Surrogate-model predictions (not simulated directly):

Crystal  Space group  Case  Method  Vacuum work function [eV]
triclinic Pt₁₃Ge₂  P1̄  (12̄1) slab  ML-r2SCAN+rVV10  5.57
monoclinic La₃ScMg  C2/m  (131) slab  ML-r²SCAN  3.20
hexagonal lanthanum monotelluride (LaTe)  P6₃/mmc  (202̄1) slab  ML-r²SCAN  2.79
monoclinic LaYCo₂C₂  Cm  (111̄) slab  ML-r²SCAN  2.75
monoclinic GeIrS₃  P2₁/m  (201̄) slab  ML-r2SCAN+D4  5.47
trigonal YNb₃Fe₈  P3m1  (112̄0) slab  ML-GGA-PBEsol  4.04
trigonal Zr₃₂O₉N₂₇  P31m  (0001) slab  ML-r²SCAN  4.46
orthorhombic Hf₇Si  Pnma  (121) slab  ML-r²SCAN  3.91